Properties predicted by machine learning.

Calculations on Be_{i} in In2SiS5 (space group Cmc2_1) with an ML model of the study of a defect (r²SCAN+rVV10, against HSE06's band edges) (remark: further charges may be stable) yield a ΔH_f of the defect at E_F = E_VBM + E_g/2 in its most favorable growth limit of 0.62 eV.
Calculations on B_{i} in Be3B13N15 (space group R3m) (optimal growth conditions for forming the defect) with ML-r²SCAN with HSE06 band edges (remark: further charges may be stable) yield an E_form (E_F at midgap) of 6.92 eV.